crystal & space group & functional & result \\
\hline
SrPd3Pt2 & P63/mmc & ML-r²SCAN & colour parameter L* 82.1 \\
Ca$_{5}$PdGa$_{2}$ & I4/mcm & ML-r²SCAN & interband ε$_{2}$ at 1.25 eV 22.0 \\